A fitted model's guesses (not simulated directly):

Task: estimate the ML-r2SCAN meta-GGA result for an orthorhombic LaYSe3(100) slab in No. 63.
Answer: ionization potential 5.54 eV

Task: estimate the ML-HSE06 with spin–orbit coupling result for the In0.0625Al0.9375As/In0.375Ga0.625As heterojunction, pseudomorphic on AlP(001) (remark: this method failed a lab check).
Answer: valence band step from In0.375Ga0.625As to In0.0625Al0.9375As -0.67 eV

Q: What does an ML model of a dielectric-dependent hybrid with spin–orbit coupling give for the SrHf0.5Ge0.5O3/KTaO3 heterojunction, pseudomorphic on SrTiO3(001) (remark: this method failed a lab check)?
A: The conduction band step from SrHf0.5Ge0.5O3 to KTaO3 is -3.06 eV.

Q: What does an ML model of the study of adsorption in HSE06+D4 (starting from r²SCAN's structures) give for a rhombohedral Ba12RuIr6(2-1-13) slab in No. 148?
A: The E_ads(F) from HSE06+D4 is -2.62 eV.

Task: estimate the ML-r2SCAN meta-GGA result for Hf0.58P0.42Ox glass (remark: a learned potential made the glass).
Answer: static dielectric constant 10.0

Task: estimate the ML-r²SCAN+rVV10 with HSE06 band edges result for I4/mcm Cr5B3(112) on Fm-3m ScN(100) (remark: this method failed a lab check).
Answer: n-type barrier height -0.02 eV

Task: estimate the ML-r2SCAN meta-GGA result for a neutral Mo-site vacancy (V(Mo)) in triclinic MoNOF7 in No. 1 (at the Mo-rich extreme).
Answer: formation energy 13.67 eV

Q: What does ML-HSE06 hybrid DFT give for N on O's site in Ca2Ta2O7 in C2/m (remark: further charges may be stable)?
A: The acceptor level (0/-1) above Ev is 2.33 eV.